LaP5Pd7Pb2 (space group P1) by ML-r2SCAN meta-GGA -> universal anisotropy index A^U 0.61
ZrNb₅Sc₆ (space group No. 71) by ML-r2SCAN meta-GGA -> solar absorptance of an opaque sample 36.7 %
Y₂FeCrO₆ (space group No. 14), for T = 300 K by ML-r²SCAN+U -> median lifetime of the phonons responsible for heat conduction 12.1 ps
CaAlAs (space group No. 139) by ML-r2SCAN meta-GGA -> v_t 3.40 km/s
NaAlSe₂ (space group No. 166), for T = 300 K by ML-r2SCAN meta-GGA -> median heat-carrier speed 2.46 km/s
LiFeSeS (space group No. 31) by ML-r²SCAN + spin-orbit coupling -> conduction-band spin-splitting coefficient α 0.1141 eV Å
NiGe(111) (MnP structure) with a Cu₃Au(111) overlayer by ML-r²SCAN+rVV10 (remark: this method failed a lab check) -> Young–Dupré contact angle 58 deg
ZnGa₂Se₄ (100) (space group No. 82) by ML-r²SCAN+rVV10 -> directionally averaged tensile surface stress 0.09 N/m
MgW2O7 (space group P1) by ML-r²SCAN+U -> Debye temperature 391 K
Na3SnF7 (space group P21) by ML-PBEsol+U -> infrared intensity I_IR of the strongest IR-active phonon 239 km/mol
Na2ZnFeF7 (space group Cc) by ML-r²SCAN+U -> asymptotic Curie temperature -103 K
Co3Si2Mo2Ru9 (space group I41md) by ML-r2SCAN meta-GGA -> longitudinal sound velocity v_L 6.50 km/s
Na₂LiAg₃Cl₆ (space group No. 12) by ML-r2SCAN meta-GGA -> gap to the next-higher conduction band 2.06 eV
MnPd₃Si₈ (space group No. 123) by ML-r2SCAN meta-GGA -> second-order elastic constant C12 130 GPa
La₂RuZn₃ (space group No. 194) by ML-r2SCAN meta-GGA -> figure of merit ρλ along the optimal transport axis 14.2 ×10⁻¹⁶ Ω m²
U₂Mo₃Pb₄ (space group No. 14) by ML-r2SCAN meta-GGA -> net magnetization 0.175 T